Estimates from a network trained on simulations (not first-principles results).

[ML-r2SCAN shifted to the HSE06 gap] BiGa2BO6 (C2/c): zero-frequency electronic refractive index = 2.0
[ML-r2SCAN+rVV10 shifted to the HSE06 gap] Ra2PO2N2H (Cmc21): zero-frequency electronic refractive index = 2.0
[ML-r2SCAN+U shifted to the HSE06 gap] MnGaTaO6 (P42nm): zero-frequency electronic refractive index = 2.3
[ML-r2SCAN shifted to the HSE06 gap] SrNaSb (P-6m2): zero-frequency electronic refractive index = 2.9
[ML-r2SCAN shifted to the HSE06 gap] Eu5(BO3)3Br (C2221): zero-frequency electronic refractive index = 1.9
[ML-r2SCAN+rVV10 shifted to the HSE06 gap] GeTa2O7 (P21/c): zero-frequency electronic refractive index = 2.1
[ML-r2SCAN shifted to the HSE06 gap with spin–orbit coupling] Cs2K5O2Br3 (I4/mmm): zero-frequency electronic refractive index = 1.7
[ML-r2SCAN+U shifted to the HSE06 gap] PbZnMgP2O8 (P-1): zero-frequency electronic refractive index = 1.8
[ML-r2SCAN+U shifted to the HSE06 gap] Sn8MnSr12Cs3O31 (P-1): zero-frequency electronic refractive index = 1.9
[ML-r2SCAN+rVV10 shifted to the HSE06 gap] C3H5CuN4S (P21/c): zero-frequency electronic refractive index = 1.9
[ML-r2SCAN shifted to the HSE06 gap] CNSOF5 (P-1): zero-frequency electronic refractive index = 1.50
[ML-r2SCAN shifted to the HSE06 gap] PtMgCuO4 (Imma): zero-frequency electronic refractive index = 2.2